Estimates, from a fitted model

Columns: ML-estimated thermal conductivity κ [W/mK]; ML-estimated bulk modulus K [GPa]; ML-estimated rigidity modulus [GPa]; ML-estimated enthalpy of formation [eV/atom]; ML-estimated highest zone-centre phonon frequency [cm⁻¹]
Al1.9Ge0.1Ru, 7.3 176 100 -0.66 440
Mn0.21Sb0.79O2, 5.3 130 73 -1.66 800
Mg2Ge0.28Si0.72, 4.0 54 48 -0.27 280
thulium monophosphide (Fm-3m), 10 99 66 -1.73 240
Zr0.9Ti0.1CoSb, 12 134 80 -0.77 270
thulium aluminum oxide (TmAlO3), 6.9 211 120 -3.77 730
Sb3S4F (P-1), 1.1 25.5 15 -0.58 390
YbH0.04F2.96, 2.3 91 47 -4.14 640
ZnCe2Te4, 1.0 39.4 19 -1.40 190
AgIn5S7.52Se0.48, 2.2 60 21 -0.67 350
bismuth lithium telluride (BiLiTe2), 0.70 30.4 17 -0.54 200
Cd2Sn intermetallic, 38 45.9 16 -0.01 110
praseodymium nickel antimonide (Pr3Ni3Sb4) (I-43d), 4.2 88 44 -0.93 210
ScPS4, 3.3 27.6 16 -1.10 610
TiGeO4, 5.0 215 100 -2.60 860
KHgBr2Cl, 0.36 18.2 7.8 -1.24 260
Ga2MnSiS6, 2.0 43.6 23 -0.95 530
Sr3Cl2O2, 2.5 57 29 -3.09 380
Nb3Ho2La3Ba4O19, 1.1 119 59 -3.45 800
CuGdSO, 2.1 100 47 -2.25 500
LaFe4O12, 3.6 101 47 -1.59 830
In3Ge3N4O11, 3.5 62 26 -1.22 1300
AuGa0.82B0.18Se2, 0.67 56 18 -0.36 470
Cs2Sn4O9, 3.5 108 49 -1.97 790
SnTeCu2Se2, 1.7 57 21 -0.29 230
yttrium neodymium vanadium oxide (Y0.9Nd0.1VO4), 8 129 50 -3.20 890
GeSe3, 1.7 15.6 10 -0.23 310